{"compound": "amorphous Ge–Sb–S (31 at.% Ge, 49 at.% Sb and 20 at.% S)", "method": "ML-r²SCAN", "remark": "a learned potential made the glass", "DC dielectric constant": 33}
{"compound": "amorphous Si22As19S49Ga10", "method": "ML-r²SCAN", "remark": "a learned potential made the glass", "DC dielectric constant": 8}